Output of a DFT surrogate:

Li8Te2O9 (P-1) by ML-r2SCAN => estimated band-gap energy 3.18 eV
face-centered cubic Rh, dilute Ga dopant by ML-r2SCAN => enthalpy of solution from the pure element -1.23 eV